{"formula": "Al3Ta/ZrO2 gate stack", "xc": "ML-r²SCAN", "remark": "a learned potential made the glass; this method failed a lab check", "effective work function (EWF) [eV]": 3.67}
{"formula": "Suzuki phase Li6MgF8 (311) surface", "xc": "ML-r2SCAN+rVV10", "valence band maximum below the vacuum level [eV]": 7.87}
{"formula": "amorphous Ge20Sb12S68", "xc": "ML-r2SCAN+D3", "remark": "a learned potential made the glass", "formation energy [eV per atom]": -0.23}
{"formula": "Ca4TeMoO8", "sg": "Immm, no. 71", "xc": "ML-r2SCAN+U", "shear modulus μ [GPa]": 50}